Estimates for ideal, clean interfaces

MgPd(110) deposited on IrO2(100) by estimated r2SCAN+rVV10 -> ideal work of separation 3.36 J m-2
Pm-3n Nb3Au(100) on P63/mmc Tm(0001) by estimated r2SCAN+rVV10 -> ideal work of separation 3.47 J m-2
Os(0001) in contact with C40-type TaSi2(10−11) by estimated r2SCAN+rVV10 (remark: this method has passed no lab check, and failed one on pairs that react) -> ideal work of separation 4.43 J m-2
I4/m Zr5Te4(110) on F-43m SiGe(110) by estimated r2SCAN+rVV10 (remark: this method failed a lab check: work of separation) -> ideal work of separation 1.17 J m-2
Mo(110) in contact with TiSi-ended Mn5Si3-type Ti5Si3(0001) by estimated r2SCAN+rVV10 (remark: this method has passed no lab check, and failed one on pairs that react) -> ideal work of separation 4.5 J m-2
YPt2(111) deposited on NaRhO2(0001) by estimated r2SCAN+rVV10 (remark: this method failed a lab check: work of separation) -> ideal work of separation 1.11 J m-2
NdCd(111) deposited on AlPO4(0001) by estimated r2SCAN+rVV10 (remark: this method failed a lab check: work of separation) -> ideal work of separation 2.18 J m-2
PdSi(101) deposited on BPO4(100) by estimated r2SCAN+rVV10 (remark: this method failed a lab check: work of separation) -> ideal work of separation 0.4 J m-2